Estimates, from a fitted model

Columns: ML-estimated Debye temperature [K]; ML-estimated bulk modulus [GPa]; ML-estimated heat conductivity [W/(m K)]; ML-estimated Youngs modulus [gigapascals]
CaV₄O₁₁ 457 78 2.21 94
NaSi2As2 (R-3m) 290 40.4 5.2 59
Sr₂CuWSe₆ 188 42.5 0.68 45.9
Sr₄Fe₈As₄O₇ 322 85 2.93 129
TmTa6Sn6 309 134 7.6 196
LaAl0.07Ni4.93 364 135 33.2 162
Ge0.81Ti0.19O2 (P42/mnm) 755 228 12.3 336
GdCa₃Co₄O₁₂ 554 170 2.90 222
Ni6W6Si (Fd-3m) 399 306 9.8 348
BaPd2Ge2 (I4/mmm) 230 62 13.4 78
ZrSiCu 461 141 17.6 223
Hf0.9Sm0.1 219 95 13.2 122
Cu₀.₉₉Ni₀.₀₁ 346 140 359 130
Ti₀.₈₃₅₄Nb₀.₂Al₀.₈₉₂Ni₀.₀₇₂₆ 515 124 11.8 191
Zr₃GaN 404 148 16.2 227
CeY2Si2C 353 87 3.14 131